Estimates for ideal, clean interfaces

PrCd(110) deposited on InGaP2(100) [zincblende (110)]
functional: ML-estimated r2SCAN+rVV10
remark: this method failed a lab check: work of separation
work of separation: 2.16 J/m²

NiSb(10-10) deposited on SnSe2(0001)
functional: ML-estimated r2SCAN+rVV10
remark: this method failed a lab check: work of separation
work of separation: 0.33 J/m²

HfB2(10-11) deposited on rhombohedral Ga2O3(0001)
functional: ML-estimated r2SCAN+rVV10
remark: this method failed a lab check: work of separation
work of separation: 2.1 J/m²

Bi2Al4O9(010) deposited on SrMg2Bi2(10-11)
functional: ML-estimated r2SCAN+rVV10
work of separation: 0.69 J/m²